# Output of a DFT surrogate for possibly hypothetical materials (not simulated directly)

| Formula | System | Method | Remark | Result |
|---|---|---|---|---|
| stannite silver zinc tin sulfide | Sb at the Sn position (Sb_Sn) | ML-r2SCAN with HSE06 band edges | further charges may be stable | (-/0) CTL above the VBM 1.21 eV |
| amorphous Ga63Si12Te25 | - | ML-r2SCAN with HSE06's shift | a learned potential made the glass; this method failed a lab check | predicted optical band gap (Tauc) 0.75 eV |